Li5AlTeAs2 (P-3m1, trigonal) by ML-r²SCAN → average volume per atom 19 Å³ per atom